I1 In3 Te4 in #5; ML-r2SCAN+rVV10; spin-orbit-corrected formation energy per atom: -0.44 eV per atom
Tl8BaSnTe6 in I4/m; ML-r2SCAN+rVV10; spin-orbit-corrected formation energy per atom: -0.48 eV per atom
Sc2NiAg in P4mm; ML-DFT-r2SCAN; spin-orbit-corrected formation energy per atom: -0.29 eV per atom
Pu2O3F in C2/m; ML-r2SCAN+rVV10; spin-orbit-corrected formation energy per atom: -3.63 eV per atom
ordered CuIn$_{1.5}$Al$_{0.5}$ in #160; ML-DFT-r2SCAN; spin-orbit-corrected formation energy per atom: -0.05 eV per atom
lithium tantalum tin telluride (Li$_3$TaSn$_2$Te$_6$) in #12; ML-r2SCAN+rVV10; spin-orbit-corrected formation energy per atom: -0.59 eV per atom
Zn-Re-Ir compound Zn$_6$Re$_5$Ir in #71; ML-DFT-r2SCAN; spin-orbit-corrected formation energy per atom: 0.15 eV per atom
Ag3 F6 Ga4 La7 Zr3 in #187; ML-DFT-r2SCAN; spin-orbit-corrected formation energy per atom: -1.81 eV per atom
francium telluride (Fr$_2$Te$_2$) in #71; ML-r2SCAN+rVV10; spin-orbit-corrected formation energy per atom: -0.95 eV per atom
Sc-Co-Au compound Sc$_5$Co$_4$Au in #123; ML-DFT-r2SCAN; spin-orbit-corrected formation energy per atom: -0.42 eV per atom
As6 Ge4 Si1 in #10; ML-r2SCAN+rVV10; spin-orbit-corrected formation energy per atom: -0.03 eV per atom
Sr-Ni-Ir-Rh compound Sr$_6$Ni$_3$Ir$_{12}$Rh$_2$ in #187; ML-DFT-r2SCAN; spin-orbit-corrected formation energy per atom: -0.27 eV per atom